Surrogate-model predictions

Task: estimate the estimated r2SCAN+rVV10 result for the tetragonal Ba₄As₂O(110)/hexagonal SrCuAs(11-20) interface.
Answer: work of separation (WoS) 0.83 J/m2

Q: What does estimated r2SCAN+rVV10 give for the cubic TiRu(111)/cubic SrTiO₃(110) interface (remark: this method failed a lab check: work of separation)?
A: The work of separation (WoS) is 2.26 J/m2.

Q: What does estimated r2SCAN+rVV10 give for the tetragonal Nb₅Se₄(100)/cubic AuZn(110) interface?
A: The work of separation (WoS) is 0.72 J/m2.

Q: What does estimated r2SCAN+rVV10 give for I4/mmm Pt2Si(101) on I4/mcm Ta5Si3(110)?
A: The work of separation (WoS) is 4.19 J/m2.

Q: What does estimated r2SCAN+rVV10 give for Pm-3m HfIr3(111) on P-4m2 InGaP2(100) [zincblende (110)] (remark: this method failed a lab check: work of separation)?
A: The work of separation (WoS) is 3.06 J/m2.

Q: What does estimated r2SCAN+rVV10 give for the orthorhombic HfSi₂(001)/tetragonal InPS₄(100) interface (remark: this method failed a lab check: work of separation)?
A: The work of separation (WoS) is 1.05 J/m2.

Q: What does estimated r2SCAN+rVV10 give for the fcc Pt(100)/zinc-blende BeTe(111)B interface (remark: this method failed a lab check: work of separation)?
A: The work of separation (WoS) is 2.4 J/m2.

Q: What does estimated r2SCAN+rVV10 give for the C49 ZrSi₂(001)/cubic YZn(100) interface?
A: The work of separation (WoS) is 2.61 J/m2.

Task: estimate the estimated r2SCAN+rVV10 result for the hexagonal Ta₂GaC(0001)/rhombohedral PrAlO₃(0001) interface (remark: this method failed a lab check: work of separation).
Answer: work of separation (WoS) 1.84 J/m2

Task: estimate the estimated r2SCAN+rVV10 result for Pm-3m TmIn3(100) on P63mc BeO(10-10) (remark: this method failed a lab check: work of separation).
Answer: work of separation (WoS) 1.17 J/m2

Task: estimate the estimated r2SCAN+rVV10 result for the B₂₇-TiB(210)/tetragonal BaAl₂Te₄(100) interface (remark: this method failed a lab check: work of separation).
Answer: work of separation (WoS) 1.09 J/m2

Q: What does estimated r2SCAN+rVV10 give for a film of TiAl(101) on MgB₂(10−11) (aluminium diboride type) (remark: this method has passed no lab check, and failed one on pairs that react)?
A: The interfacial cleavage energy is 3.4 J/m2.

Q: What does estimated r2SCAN+rVV10 give for the hexagonal Hf₅Si₃(10-10)/bcc K(100) interface?
A: The work of separation (WoS) is 0.91 J/m2.

Q: What does estimated r2SCAN+rVV10 give for the orthorhombic CrB(010)/tetragonal Zr₃Te(100) interface?
A: The work of separation (WoS) is 3.99 J/m2.

Task: estimate the estimated r2SCAN+rVV10 result for the ZrSi2-type HfGe₂(010)/cubic HfN(100) interface.
Answer: work of separation (WoS) 2.54 J/m2

Task: estimate the estimated r2SCAN+rVV10 result for Fm-3m Ni(110) on Cmc21 Si2N2O(110) (remark: this method failed a lab check: work of separation).
Answer: work of separation (WoS) 2.16 J/m2

Q: What does estimated r2SCAN+rVV10 give for the tetragonal CuAu(110)/orthorhombic CrB(010) interface?
A: The work of separation (WoS) is 3.2 J/m2.

Task: estimate the estimated r2SCAN+rVV10 result for the tetragonal InGaAs₂(100) [zincblende (110)]/orthorhombic CaBr₂(010) interface.
Answer: work of separation (WoS) 0.3 J/m2

Q: What does estimated r2SCAN+rVV10 give for Fm-3m PtIn2(111) on I4/mmm WSi2(110)?
A: The work of separation (WoS) is 2.01 J/m2.

Q: What does estimated r2SCAN+rVV10 give for the cubic Ir(111)/orthorhombic CaTiO₃(010) interface (remark: this method failed a lab check: work of separation)?
A: The work of separation (WoS) is 1.54 J/m2.

Q: What does estimated r2SCAN+rVV10 give for the MAX-phase Ti₂AlN(0001)/trigonal Sm₂O₂Se(01-11) interface (remark: this method failed a lab check: work of separation)?
A: The work of separation (WoS) is 2.69 J/m2.

Task: estimate the estimated r2SCAN+rVV10 result for Fm-3m Co2MnGa(100) on I4/mcm Mo2B(001).
Answer: work of separation (WoS) 5.98 J/m2

Task: estimate the estimated r2SCAN+rVV10 result for the trigonal La₂O₃(0001)/tetragonal BaHI(001) interface.
Answer: work of separation (WoS) 0.3 J/m2

Q: What does estimated r2SCAN+rVV10 give for the cubic ZrMo₂(110)/C15 LuIr₂(100) interface?
A: The work of separation (WoS) is 4.7 J/m2.